ML-r2SCAN predicts that a GaSi electrode on a-HfO2 (remark: a learned potential made the glass) has a rigid work of separation of 1.5 J/m2. ML-HSE06 predicts that Rb2BaZn2Se4 (C2/m) has a static ε_r of 10. ML-r2SCAN+rVV10 with HSE06 band edges predicts that R3m GeTe(11-20) contacted by Fm-3m InTe(111) (remark: this method failed a lab check) has a Schottky barrier height for electrons of 0.5 eV. ML-r2SCAN+rVV10 predicts that monoclinic OsAsSe (P21, monoclinic) has a modulus of elasticity in shear of 118 GPa. ML-r2SCAN predicts that ZnGa8Al5 (I-4) has an estimated E_g of 0.0 eV. ML-r2SCAN+rVV10 gives ThSc28Bi2P14O7 (R-3m) a bare plasma frequency ω_pl of 2.0 eV. ML-r2SCAN with HSE06 band edges gives the Li/4H-SiC(000-1) metal-semiconductor junction (remark: this method failed a lab check) a Schottky barrier height for electrons of 2.4 eV. ML-r2SCAN with HSE06's shift gives amorphous B0.62Al0.29Si0.09O1.55 (remark: a learned potential made the glass; this method failed a lab check) an estimated Tauc band gap of 7.2 eV. ML-HSE06 on a learned potential's paths predicts that Cu migration by the vacancy mechanism in LiCuO2 (I41/amd) (charge: 2, path: the easiest) has a diffusion energy barrier of 1.4 eV. ML-r2SCAN+rVV10 with HSE06 band edges predicts that I-42m Cu2CdGeSe4(001) on Pmmm KAuO2(010) has a VBO (Cu2CdGeSe4 − KAuO2) of 0.6 eV. ML-r2SCAN gives the (10-11) surface plane of rhombohedral magnesium palladium fluoride (MgPdF6) (R-3, rhombohedral) (from the bulk band edges) an IP of 10.3 eV. ML-r2SCAN+rVV10 gives amorphous Ga0.38W0.31In0.31O1.97 (remark: a learned potential made the glass) a mass density of 6.0 g cm⁻³. ML-r2SCAN gives a largely disordered PbTi electrode on a-HfO2 (remark: a learned potential made the glass) a rigid work of separation of 1.7 J/m2. ML-RPBE predicts that the (201) surface plane of monoclinic iridium bismuth sulfide (Ir3Bi2S2) (C2/m, monoclinic) has a RPBE-calculated nitrogen adsorption energy ΔE_N* of 0.9 eV. ML-r2SCAN, quasi-harmonic to first order gives tetragonal intermetallic RhCu3Al4 (P4/mmm, tetragonal) an α_V/3 at 300 K (r2SCAN) of 14 10⁻⁶/K. ML-r2SCAN gives monoclinic LaBi2O3N (P21/m, monoclinic) an electronic part of the relative permittivity at the r²SCAN level of 6.2.